Estimates only: a machine-learned model predicted what each named method would give, and no value below is a calculation or measurement. Some random noise has been added.

What does ML-HSE06 give for the E<sub>b</sub> (positive = bound) for neutral defects of a nearest-neighbor F<sub>O</sub>–H<sub>i</sub> pair in beta-Ga<sub>2</sub>O<sub>3</sub>? 0.2 eV.
The ML-HSE06 data give the complex binding energy (neutral pair from neutral constituents, positive means attraction) for the complex formed by indium replacing yttrium and strontium replacing yttrium in cubic yttrium oxide (Ia-3, No. 206) as about 0.39 eV.
Here the binding energy (positive if they attract) (between neutral defects) for Zr on Sc's site next to interstitial Ti in cubic Sc2O3 (Ia-3) is given by ML-HSE06 as about -0.2 eV.
Our ML-HSE06 estimate of the E_bind (> 0 is attractive) for neutral pair from neutral constituents for Cd on Ce's site next to interstitial Al in ceria (CeO2) (Fm-3m) is 4.1 eV.
The ML-HSE06 binding energy of the complex for neutral pair from neutral constituents (isolated defects minus complex) for the sodium-bismuth pair (Naᵢ–Bi_C) in 4H-SiC (P6₃mc) is 0.3 eV.
The short answer is that the ML-HSE06 association energy (neutral pair from neutral constituents, > 0 is attractive) for the vacancy-selenium pair (v_O–Se_O) in rhombohedral perovskite LaAlO3 is 0.84 eV.
Density functional theory with ML-HSE06 puts the pair binding energy (positive means attraction) for neutral defects for a defect pair of a chlorine interstitial and nitrogen at a substitutional site (Cl_i–N_C) in carbon (Fd-3m) at 6.7 eV.
In ML-HSE06, the E_bind (neutral defects, isolated defects minus complex) associated with H on O's site next to interstitial F in HfSiO4 (I41/amd) is about 3.06 eV.
Evaluating the binding energy of the complex (neutral defects, isolated defects minus complex) for interstitial F next to interstitial Hf in cubic BAs (F-43m) with ML-HSE06 gives 1.6 eV.
The predicted pairing energy for neutral defects (energy released on pairing) for the cadmium-bromine pair (Cd_C–Br_C) in cubic diamond (C), using ML-HSE06, is about 4.5 eV.
What does ML-HSE06 give for the binding energy Eb (neutral defects, > 0 is attractive) of a nearest-neighbor H_N–Si_N pair in wurtzite gallium(III) nitride (P63mc)? 1.23 eV.
The ML-HSE06 result for the binding energy (neutral pair from neutral constituents, isolated defects minus complex) of the La_Al–Ptᵢ pair in wurtzite AlN is 0.5 eV.
